{"formula": "Pt3Sn(111) on W2B(101) (CuAl2 structure)", "xc": "ML-r²SCAN+rVV10", "remark": "this method failed a lab check", "work of separation [J/m²]": 4.3}
{"formula": "ordered Hg0.2Mg0.8O", "sg": "C2/m", "case": "(11-1) surface plane", "xc": "ML-DFT (r2SCAN)", "surface energy [J/m²]": 0.9}
{"formula": "amorphous SiMgYON (22.9 at.% Si, 9.5 at.% Mg, 5.7 at.% Y, 57.5 at.% O and 4.3 at.% N)", "xc": "ML-hybrid DFT (HSE06)", "remark": "a learned potential made the glass", "estimated gap with tail states [eV]": 5.0}
{"formula": "Ca2Ga2Si3Ni4", "sg": "P6/mmm", "xc": "ML-DFT (r2SCAN)", "resistivity at 300 K [μΩ cm]": 16}
{"formula": "Ru3Ir5", "sg": "Cmmm", "xc": "ML-DFT (r2SCAN)", "bulk modulus [GPa]": 361}
{"formula": "U2Au", "sg": "C2/m", "case": "(001) surface plane", "xc": "an ML model of the study of adsorption in HSE06+D4 (starting from r²SCAN's structures)", "adsorption energy of C by HSE06+D4 [eV]": 1.9}
{"formula": "double-layer PS2", "xc": "ML-r²SCAN+rVV10", "remark": "this method failed a lab check", "work of separation [J/m²]": 0.25}
{"formula": "CaRhVO5", "sg": "C2/c", "xc": "ML-r²SCAN+U", "bulk modulus [GPa]": 111}
{"formula": "Li5BiO4", "sg": "Pbca", "case": "at 300 K", "xc": "ML-DFT (r2SCAN)", "isotopically pure lattice thermal conductivity [W/(m K)]": 2.4}
{"formula": "Cu5Si2", "sg": "P-42c", "case": "(102) surface plane", "xc": "ML-DFT (r2SCAN)", "work function [eV]": 4.7}
{"formula": "Sc2YCu3", "sg": "P-3m1", "case": "(01-13) surface plane", "xc": "ML-DFT (r2SCAN)", "work function [eV]": 3.3}
{"formula": "ordered K0.8Na0.2H", "sg": "R-3m", "xc": "ML-r²SCANh", "energy of formation [eV per atom]": -0.3}
{"formula": "amorphous As32Te18S50", "xc": "an ML model of a learned potential", "density [g/cm³]": 3.6}
{"formula": "C3H9AlCl2OSi", "sg": "P2_1/c", "xc": "ML-r²SCAN+rVV10", "estimated band gap [eV]": 6.0}
{"formula": "MgGa2TiO6", "sg": "P-3m1", "xc": "ML-hybrid DFT (HSE06)", "electronic permittivity": 4.0}
{"formula": "Fe3Rh4In", "sg": "R-3c", "case": "(01-12) surface plane", "xc": "ML-r²SCAN+rVV10", "work function [eV]": 4.5}
{"formula": "CaGaMnO(PO4)2", "sg": "P21/c", "xc": "ML-r²SCAN+U", "remark": "without LO-TO splitting", "top optical phonon [cm⁻¹]": 1168}
{"formula": "MgCO3", "sg": "R-3c", "case": "Ti(i)", "xc": "an ML model of the study of a defect (r²SCAN, against HSE06's band edges)", "remark": "further charges may be stable", "defect's formation energy in mid-gap, under the growth that favours it [eV]": 5.2}
{"formula": "SrZrO3–PbHf0.25Ti0.75O3 heterointerface, coherently strained to (001)-oriented K0.5Na0.5Ta0.25Nb0.75O3", "xc": "an ML model of a dielectric-dependent hybrid with spin–orbit coupling", "remark": "this method failed a lab check", "electron barrier from the first layer into the second [eV]": -1.9}
{"formula": "RuTeCl", "sg": "C2/m", "case": "(100) surface plane", "xc": "ML-r²SCAN+D4", "ionization potential [eV]": 5.5}
{"formula": "MgBeSn2P4", "sg": "I-4", "case": "C on P's site", "xc": "ML-r²SCAN with HSE06 band edges", "remark": "further charges may be stable", "transition level above valence band (0/-1) [eV]": 0.1}
{"formula": "CaZnMnN2", "sg": "P3m1", "case": "Al(Mn), in the growth that favours it most", "xc": "ML-r²SCAN with HSE06 band edges", "remark": "further charges may be stable", "formation energy with Fermi level in mid gap [eV]": 0.8}
{"formula": "amorphous SiO2–HfO2 dielectric stack incorporating a layer of Be–Ce–O with cation fractions of 75% Be and 25% Ce", "xc": "ML-DFT (r2SCAN)", "remark": "a learned potential made the glass; this method failed a lab check; the HfO2 is largely crystalline", "threshold shift [V]": -0.15}
{"formula": "Y2Fe2GeSi", "sg": "P-6", "case": "(10-12) surface plane", "xc": "ML-DFT (r2SCAN)", "surface energy [J/m²]": 1.4}
{"formula": "La2Al5Ge3Bi4", "sg": "P-6", "xc": "ML-DFT (r2SCAN)", "remark": "without LO-TO splitting", "top optical phonon [cm⁻¹]": 303}
{"formula": "Fr2TeSe4", "sg": "C2/m", "xc": "ML-r²SCAN and r²SCAN+rVV10", "static permittivity": 12}
{"formula": "ordered SrSe0.8S0.2", "sg": "R3m", "case": "(11-20) surface plane", "xc": "ML-DFT (r2SCAN)", "ionization potential [eV]": 4.7}
{"formula": "Y2O2(CO3)", "sg": "Cmcm", "xc": "ML-DFT (r2SCAN)", "bulk modulus [GPa]": 140}
{"formula": "SnSe", "sg": "Pnma", "case": "F(Se)", "xc": "ML-DD-RSH-CAM", "remark": "further charges may be stable", "transition level above valence band (+1/0) [eV]": 1.0}
{"formula": "amorphous Sb-As-Te (36 at.% As and 22 at.% Te, balance Sb)", "xc": "ML-r²SCAN with HSE06's shift", "remark": "a learned potential made the glass; this method failed a lab check", "estimated Tauc gap [eV]": 0.3}
{"formula": "Ba3Ta4Sb8O18", "sg": "P4mm", "case": "O migration by the vacancy mechanism, path: the easiest", "xc": "ML-r²SCAN on a learned potential's paths", "migration barrier [eV]": 1.1}
{"formula": "Sr2RhSbO6", "sg": "P2_1/c", "xc": "ML-DFT (r2SCAN)", "mean electron mass [electron masses]": 1.1}